According to ML-r2SCAN+rVV10, monoclinic HfO2S3 in No. 11 has a predicted lowest direct bandgap including spin-orbit interaction of 1.61 eV. At the ML-GW (G0W0 from r2SCAN) level, monoclinic NaO3RbZr in No. 15 shows a predicted lowest direct bandgap including spin-orbit interaction of 6.47 eV. At the ML-r2SCAN meta-GGA level, trigonal Au2HfO8P2 in No. 147 shows a predicted lowest direct bandgap including spin-orbit interaction of 2.35 eV. According to ML-HSE06 hybrid DFT, triclinic CsGa2HgS3Se3Y in No. 2 has a predicted lowest direct bandgap including spin-orbit interaction of 2.63 eV. According to ML-r2SCAN+rVV10, Mg2In2CuSiP5 in Pc has a predicted lowest direct bandgap including spin-orbit interaction of 1.40 eV. According to ML-r2SCAN meta-GGA, rhombohedral O13Pb4TeW3 in No. 160 has a predicted lowest direct bandgap including spin-orbit interaction of 1.23 eV. According to ML-HSE06 hybrid DFT, monoclinic F5LaRa in No. 15 has a predicted lowest direct bandgap including spin-orbit interaction of 8.73 eV. According to ML-HSE06 hybrid DFT, monoclinic Ba2BiLi3O6 in No. 12 has a predicted lowest direct bandgap including spin-orbit interaction of 3.38 eV. According to ML-HSE06 hybrid DFT, cubic I6K2Sn has a predicted lowest direct bandgap including spin-orbit interaction of 0.61 eV. According to ML-r2SCAN+rVV10, trigonal GeI6LuTl in No. 149 has a predicted lowest direct bandgap including spin-orbit interaction of 2.64 eV. At the ML-r2SCAN meta-GGA level, orthorhombic Ga2GeO4 in No. 40 shows a predicted lowest direct bandgap including spin-orbit interaction of 3.93 eV. At the ML-r2SCAN+rVV10 level, triclinic S3Sc16Te21 in No. 2 shows a predicted lowest direct bandgap including spin-orbit interaction of 0.35 eV. At the ML-HSE06 hybrid DFT level, ilmenite-type CaO3Sn shows a predicted lowest direct bandgap including spin-orbit interaction of 5.07 eV. According to ML-r2SCAN+rVV10, PtGeSe3 in C2/m has a predicted lowest direct bandgap including spin-orbit interaction of 1.02 eV. According to ML-r2SCAN meta-GGA, trigonal As2K3O6Y in No. 164 has a predicted lowest direct bandgap including spin-orbit interaction of 4.18 eV. According to ML-HSE06 hybrid DFT, orthorhombic MoO6RbSb in No. 46 has a predicted lowest direct bandgap including spin-orbit interaction of 4.00 eV.